Estimated by a model fitted to DFT

1. Fm-3m BaS(100)/Fm-3m Rb2S(110): ML-estimated r2SCAN+rVV10 work of separation (WoS) 0.38 J/m²
2. I4/mmm HfH2(112) on Pnma LaScO3(001): ML-estimated r2SCAN+rVV10 (remark: this method failed a lab check: work of separation) work of separation (WoS) 2.35 J/m²
3. Cmcm AgCuS(100)/I4/mmm Sr4As2O(110): ML-estimated r2SCAN+rVV10 work of separation (WoS) 0.92 J/m²
4. Pnma Sr2Si(100) on R-3c Ga2O3(10-11): ML-estimated r2SCAN+rVV10 work of separation (WoS) 2.13 J/m²
5. P-1 HfZrO4(001) [baddeleyite (001)]/Immm K2PtS2(001): ML-estimated r2SCAN+rVV10 work of separation (WoS) 0.5 J/m²
6. I41/amd Mo2N(101) on P6/mmm YSi2(10-11): ML-estimated r2SCAN+rVV10 work of separation (WoS) 3.89 J/m²
7. Ru(0001)/W-terminated WC(0001) (tungsten carbide structure) interface: ML-estimated r2SCAN+rVV10 (remark: this method has passed no lab check, and failed one on pairs that react) interfacial cleavage energy 6.07 J/m²
8. I41/a SrZnF4(101) on P4/nmm TmOI(001): ML-estimated r2SCAN+rVV10 work of separation (WoS) 0.26 J/m²
9. I4/mcm Mo2B(001)/Fm-3m TbAs(100): ML-estimated r2SCAN+rVV10 work of separation (WoS) 2.78 J/m²
10. Pnma Co2Si(100) on Im-3m K(110): ML-estimated r2SCAN+rVV10 work of separation (WoS) 1.25 J/m²
11. P-43m Cu3NbSe4(100)/P-4m2 AlGaAs2(001) [zincblende (100)]: ML-estimated r2SCAN+rVV10 work of separation (WoS) 0.95 J/m²
12. P-3m1 PtTe2(0001)/I4/mmm Ca4Bi2O(001): ML-estimated r2SCAN+rVV10 (remark: this method failed a lab check: work of separation) work of separation (WoS) 0.54 J/m²